These calculated values have been blurred a little, so none is exact.

Going by approximate hybrid DFT (HSE06), the pairing energy (> 0 is attractive) for neutral pair from neutral constituents for Cl on S's site next to Se on S's site in 2H-MoS2 (P63/mmc) (remark: Cl_S–Se_S(0) has its parts in two layers) should be -0.26 eV.
For C on O's site next to a vacancy of O in β-Ga2O3 (C2/m), the pairing energy (> 0 is attractive) for neutral pair from neutral constituents expected from approximate hybrid DFT (HSE06) is about 0.33 eV.
Question: For a Na–Al defect pair (Na_Zn–Al_Zn) in zinc-blende ZnS, what is the pairing energy (> 0 is attractive) for neutral pair from neutral constituents in approximate hybrid DFT (HSE06)? Answer: 3.81 eV.
Approximate hybrid DFT (HSE06) pairing energy (> 0 is attractive) for neutral pair from neutral constituents for a Hf–Hf defect pair (Hf_Al–Hf_Al) in wurtzite AlN: about 0.96 eV.
Here the pairing energy (> 0 is attractive) for neutral pair from neutral constituents for an O–vacancy defect pair (O_i–V_Ge) in zinc-blende SiGe (long-range-ordered alloy) (remark: v_Ge–O_i can rearrange into a lower defect; v_Ge(0) can rearrange into a lower defect) is given by approximate hybrid DFT (HSE06) as about 2.52 eV.
For a vacancy–Ti defect pair (V_O–Ti_Mg) in rock-salt MgO, the pairing energy (> 0 is attractive) for neutral pair from neutral constituents expected from approximate hybrid DFT (HSE06) is about 0.65 eV.
For reference, the approximate hybrid DFT (HSE06) pairing energy (> 0 is attractive) for neutral pair from neutral constituents for a vacancy–Si defect pair (V_Ga–Si_Ga) in Ga1 In1 O4 Zn1 (P2/m, long-range-ordered alloy) (remark: Si_Ga–v_Ga can rearrange into a lower defect; the host may rearrange around v_Ga(0); v_Ga can rearrange into a lower defect) is about 2.44 eV.
With exchange and correlation described by approximate hybrid DFT (HSE06), the pairing energy (> 0 is attractive) for neutral pair from neutral constituents for a Si–Si defect pair (Si_Ga–Si_Ga) in Ga1 In1 O4 Zn1 (P2/m, long-range-ordered alloy) is about 0.4 eV.
Result for a vacancy–Ga defect pair (V_O–Ga_Hf) in Hf1 O4 Zr1 (Pc, long-range-ordered alloy), approximate hybrid DFT (HSE06) level, pairing energy (> 0 is attractive) for neutral pair from neutral constituents: 4.01 eV.
Within the approximate hybrid DFT (HSE06) approximation, the pairing energy (> 0 is attractive) for neutral pair from neutral constituents for a Cd–Cd defect pair (Cd_Ga–Cd_Ga) in 3C-GaP takes the value -0.01 eV.
